Surrogate-model predictions

ML-estimated r2SCAN+rVV10 run on film of chrome carbide (001) on Nb5N6(10-12) finished: work of separation = 3.49 J/m²
ML-estimated r2SCAN+rVV10 run on film of zirconium(0001) on trinickel silicide (111) finished: work of separation = 4.48 J/m²
ML-estimated r2SCAN+rVV10 run on film of rhodium(100) on Sr3P2O8(0001) (remark: this method failed a lab check: work of separation) finished: work of separation = 0.75 J/m²
ML-estimated r2SCAN+rVV10 run on film of calcium selenide (100) on AlInAs2(100) [zincblende (110)] finished: work of separation = 0.36 J/m²
ML-estimated r2SCAN+rVV10 run on film of La3TaO7(001) on copper aluminum diselenide (110) finished: work of separation = 1.32 J/m²
ML-estimated r2SCAN+rVV10 run on film of zirconium trialuminide (001) on neodymium antimonide (100) finished: work of separation = 1.46 J/m²
ML-estimated r2SCAN+rVV10 run on film of VTc(110) on B13C2(01-12) finished: work of separation = 4.58 J/m²
ML-estimated r2SCAN+rVV10 run on film of Ru5Si3(010) on lanthanum oxyfluoride (101) (remark: this method failed a lab check: work of separation) finished: work of separation = 1.19 J/m²
ML-estimated r2SCAN+rVV10 run on film of SrZn2As2(10-11) on triclinic HZO(101) [baddeleyite (-101)] finished: work of separation = 1.02 J/m²
ML-estimated r2SCAN+rVV10 run on film of nickel monoaluminide (110) on RbYS2(10-14) (remark: this method failed a lab check: work of separation) finished: work of separation = 0.71 J/m²
ML-estimated r2SCAN+rVV10 run on film of lanthanum monosulfide (100) on Ba2BiSbO6(11-20) (remark: this method failed a lab check: work of separation) finished: work of separation = 1.94 J/m²
ML-estimated r2SCAN+rVV10 run on Pmmn Cu3Al(100) on I4/mcm V5Si3(101) finished: work of separation = 3.44 J/m²